Machine-learning estimates, not calculations

ML-HSE06 run on 2H-MoS2 [P63/mmc], F in place of one S atom next to Fe replacing a Mo atom (remark: shallow levels aren't counted) finished: ε(0/-1) above the valence band maximum = 1.36 eV
surrogate DFT-HSE06 run on 4H-SiC, defect pair of aluminum substituting for carbon and vanadium substituting for silicon finished: complex binding energy for (Al_C-vanadium_Si)••• formed from Al_C•• + vanadium_Si• (> 0 is attractive) = 0.45 eV
ML-r2SCAN run on BAs [F-43m], migration of interstitial silicon, zinc-blende, charge 0 finished: migration barrier = 1.15 eV
ML-HSE06 run on zinc-blende InP, Nb on In's site next to Y on In's site (remark: shallow levels aren't counted) finished: location of ε(+2/+1) above the valence band edge = 0.75 eV
surrogate HSE06 run on GaP [F-43m], Pt_i [0], zinc-blende finished: migration barrier = 0.67 eV
estimated HSE06 run on zinc-blende AlAs, sulfur on the arsenic site paired with a Ni_i interstitial finished: binding energy (positive if they attract) (between neutral defects) = 0.15 eV
ML-predicted HSE06 run on B1 MgO, C on O's site next to Cl on O's site (remark: shallow levels aren't counted) finished: transition level for +7/+5 relative to the VBM = 0.41 eV
estimated HSE06 run on rhombohedral LaAlO3, Ga-on-La substitution as a nearest neighbour of a single Na interstitial (remark: shallow levels aren't counted) finished: transition level above valence band (+3/+2) = 0.01 eV
ML-HSE06 run on bixbyite Sc2O3, substitutional cadmium on the scandium sublattice paired with a cadmium atom occupying a scandium site (remark: shallow levels aren't counted) finished: energy of the +1/0 transition above the valence band top = 0.63 eV
ML-predicted HSE06 run on diamond-cubic Ge, nearest-neighbour pair of one As atom in place of a host Ge atom and one Te atom in place of a host Ge atom finished: fixed-charge binding energy for As_Ge(+1) + Te_Ge(+2) → As_Ge–Te_Ge(+3) = -0.86 eV
ML-estimated HSE06 run on bulk 2H-WS2, nearest-neighbour pair of an extra Li atom between lattice sites and the S vacancy finished: binding energy (positive if they attract) (Fermi level at mid-gap) = 0.56 eV
ML-estimated HSE06 run on β-Ga2O3, complex of Be in place of one Ga atom and an O atom at an interstitial site finished: fixed-charge binding energy for Be_Ga(-1) + O_i(+1) → Be_Ga–O_i(0) = 1.32 eV
ML-estimated r2SCAN run on CaF2, As_int in the -1 charge state, fluorite-type finished: migration barrier = 0.69 eV
ML-estimated HSE06 run on cubic CdTe, Ti at a site normally held by Cd as a nearest neighbour of one Co atom in an interstitial position finished: neutral binding energy = 0.27 eV
ML-estimated r2SCAN run on cubic BN, 0 state of Co on interstitial sites finished: migration barrier = 0.73 eV
ML-predicted HSE06 run on monoclinic ZrO2 [P21/c], Al on Zr's site next to interstitial Zr (remark: shallow levels aren't counted) finished: transition level below conduction band (+2/+1) = 1.63 eV
ML-HSE06 run on diamond, Nb_C-H_i complex finished: binding energy (positive if they attract) (Fermi level at the conduction band's bottom) = 0.83 eV
estimated HSE06 run on zincite (ZnO), Co_i-H_i pair (remark: shallow levels aren't counted) finished: transition level above valence band (+2/0) = 2.53 eV
ML-HSE06 run on crystalline InGaZnO4, with Ga and Zn ordered in rows, La in place of one Ga atom next to Mg in place of one In atom (remark: shallow levels aren't counted) finished: thermodynamic 0/-1 level above the valence band = 0.75 eV
surrogate HSE06 run on rutile SnO2 [P42/mnm], C on the O sublattice with K on the Sn sublattice as its nearest neighbour finished: complex binding energy, C_O(+2) + K_Sn(-3) → C_O–K_Sn(-1) = 3.49 eV
ML-HSE06 run on rutile TiO2 [P42/mnm], W at a site normally held by Ti as a nearest neighbour of Br at a site normally held by O finished: binding energy evaluated at the host's own trapped hole's level = -0.3 eV
ML-predicted HSE06 run on argutite (GeO2), Na substituting for Ge paired with Sb at a Ge site finished: binding energy for Na_Ge(-3) + Sb_Ge(+1) → Na_Ge–Sb_Ge(-2) = 1.2 eV
ML-predicted HSE06 run on cubic Y2O3 [Ia-3], V_Y-Li_i complex finished: binding energy (positive if they attract) (v_Y(0) + Li_i(+1) → v_Y–Li_i(+1)) = 1.31 eV
estimated HSE06 run on zinc-blende GaAs [F-43m], selenium in place of one arsenic atom paired with tin replacing a gallium atom finished: binding energy (positive if they attract) (Se_As(+1) + Sn_Ga(+1) → Se_As–Sn_Ga(+2)) = -0.48 eV